formula, space group, method, result
tetragonal Mg5Pd4Ag, P4/mmm, ML-r2SCAN, ωp 6.7 eV
monoclinic Dy2Ru12P7, Pm, ML-r2SCAN, ωp 1.9 eV
orthorhombic Hf4Co3Zr, Pmmm, ML-r2SCAN, ωp 3.5 eV
V2MoB6, P6/mmm, ML-r2SCAN, ωp 5.9 eV
hexagonal Sr2ZrSi3Ge, P-6m2, ML-r2SCAN, ωp 3.3 eV
hexagonal Zr2CuZn3, P63/mmc, ML-r2SCAN, ωp 3.7 eV
tetragonal NiBi2Ir18Pd3, P4/mmm, ML-r2SCAN, ωp 4.1 eV
tetragonal Zr2ScPt9, P4/mmm, ML-r2SCAN, ωp 3.2 eV
rhombohedral MgGaGe, R-3m, ML-r2SCAN, ωp 4.4 eV
monoclinic Mn3Ga2Zn2, C2/m, ML-r2SCAN, ωp 3.5 eV
orthorhombic Zn15Ni3Rh2, Pnma, ML-r2SCAN, ħω_p (r²SCAN) 4.0 eV
orthorhombic ZrCuB4, Immm, ML-r2SCAN, ωp 4.7 eV
orthorhombic Ca2Pt5Ag5, Pmmm, ML-r2SCAN, ωp 4.7 eV
orthorhombic YCoCu3, Cmcm, ML-r2SCAN, ωp 3.1 eV
orthorhombic TlAuBr3, Cmc21, ML-r2SCAN+rVV10, ωp 2.2 eV
trigonal Cr2Te3, P-31m, ML-r2SCAN+rVV10, ωp 1.6 eV
hexagonal ordered Zr0.5Ti0.5Co3, P-6m2, ML-r2SCAN, ωp 3.1 eV
In2Fe5Ag4Ir5, Immm, ML-r2SCAN, ωp 3.5 eV
monoclinic Ti2NbS6, C2/m, ML-r2SCAN+rVV10, ωp 2.8 eV
monoclinic CoAuSe4, P2/m, ML-r2SCAN, ωp 0.7 eV
tetragonal CaRhInP2, I-4m2, ML-r2SCAN, ωp 3.4 eV
cubic YPd4Cu, F-43m, ML-r2SCAN, ωp 4.1 eV
trigonal CaIrPO6, P-31c, ML-r2SCAN, ωp 0.7 eV
orthorhombic Nb5W, Cmmm, ML-r2SCAN, ωp 7.5 eV
rhombohedral Ba6Os2ON6, R-3, ML-r2SCAN, ωp 0.7 eV
hexagonal YNiP, P-6m2, ML-r2SCAN, ωp 4.0 eV
monoclinic NbPd4In, C2/m, ML-r2SCAN, ωp 4.3 eV
monoclinic Ba5Sr2, C2/m, ML-r2SCAN, ωp 1.4 eV
Mg4Zr5SiP2Rh3, P21, ML-r2SCAN, ωp 2.0 eV
orthorhombic TiAl7Ga3Fe23, Cmmm, ML-r2SCAN, ωp 3.7 eV
La3Ni4Ag2, C2/m, ML-r2SCAN, ωp 2.9 eV
tetragonal La2NiRu3Sb4, P-4m2, ML-r2SCAN, ωp 3.4 eV